Machine-learning estimates, not calculations

ML-predicted HSE run on monoclinic Ga2O3, Sc–N defect pair (Sc_Ga–N_i) (remark: shallow levels aren't counted) finished: transition level above valence band (+1/0) = 2.29 eV
estimated HSE run on α-quartz SiO2 [P3_221], As–Be defect pair (As_O–Be_Si) (remark: shallow levels aren't counted) finished: transition level above valence band (+1/0) = 3.28 eV
ML-estimated HSE run on zinc-blende BN, S–Sr defect pair (S_N–Sr_B) (remark: shallow levels aren't counted) finished: transition level above valence band (+1/0) = 1.31 eV
ML-HSE run on alpha-quartz GeO2, La–Te defect pair (La_Ge–Te_O) (remark: shallow levels aren't counted) finished: transition level above valence band (+4/+3) = 0.31 eV
ML-HSE run on rutile SnO2, Si–vacancy defect pair (Si_Sn–V_Sn) (remark: shallow levels aren't counted) finished: transition level above valence band (0/-1) = 1.96 eV
ML-HSE run on baddeleyite-type HfO2, K–Sc defect pair (K_Hf–Sc_Hf) (remark: shallow levels aren't counted) finished: transition level above valence band (-1/-2) = 1.31 eV
ML-predicted HSE run on beta-Si3N4 [P6_3/m], H–Na defect pair (H_i–Na_i) (remark: shallow levels aren't counted) finished: transition level above valence band (+2/0) = 2.41 eV
estimated HSE run on theta-Al2O3, Ba–Sc defect pair (Ba_Al–Sc_Al) (remark: shallow levels aren't counted) finished: transition level above valence band (+2/+1) = 0.04 eV
ML-predicted HSE run on hexagonal La2O3 [P-3m1], Si on La's site next to Si on La's site (remark: shallow levels aren't counted) finished: transition level above valence band (0/-2) = 4.7 eV
ML-estimated HSE run on wurtzite AlN [P6_3mc], Ni–Se defect pair (Ni_Al–Se_N) (remark: shallow levels aren't counted) finished: transition level above valence band (-1/-2) = 5.49 eV
surrogate HSE run on wurtzite GaN, Ba–Sr defect pair (Ba_Ga–Sr_Ga) (remark: shallow levels aren't counted) finished: transition level above valence band (0/-1) = 0.97 eV
ML-predicted HSE run on rock-salt MgO, Be–Ge defect pair (Be_Mg–Ge_Mg) (remark: shallow levels aren't counted) finished: transition level above valence band (+2/0) = 4.15 eV